Within ML-r²SCAN+rVV10, Tl₃La₂AuSe₆ (space group #12) is found to have an average electron effective mass of 0.69 m_0.
Ba₂TiSe₅ (space group #14) was studied in ML-r²SCAN+rVV10, where its average electron effective mass equals 2.9 m_0.
Within ML-r²SCAN+rVV10, CdNpBr6 (space group P-31m) is found to have an average electron effective mass of 15.4 m_0.
InCr₃O₉ (space group #9) was studied in ML-r²SCAN+U, where its average electron effective mass equals 7.0 m_0.
C₉Rb₁₄AgF₃O₃Po (space group #2) was studied in ML-r²SCAN+rVV10, where its average electron effective mass equals 1.30 m_0.
BaS₈ (space group #15) was studied in ML-r2SCAN meta-GGA, where its average electron effective mass equals 1.26 m_0.
C₁₃H₈BrClAuNO (space group #2) was studied in ML-r²SCAN+rVV10, where its average electron effective mass equals 4.9 m_0.
Within ML-r2SCAN meta-GGA, Ra₃SrH₃F₅ (space group #129) is found to have an average electron effective mass of 0.72 m_0.
Within ML-r²SCAN+rVV10, CsRb₇Ba₄Pb₈Se₁₆ (space group #12) is found to have an average electron effective mass of 0.37 m_0.
TiC10N2H8Cl4 (space group P21/m) was studied in ML-r²SCAN+rVV10, where its average electron effective mass equals 10.6 m_0.
C₁₂H₁₀CoN₆Au₆ (space group #14) was studied in ML-r²SCAN+rVV10, where its average electron effective mass equals 1.23 m_0.
Ba2Sb10O17 (space group P-6m2) was studied in ML-r²SCAN+rVV10, where its average electron effective mass equals 1.68 m_0.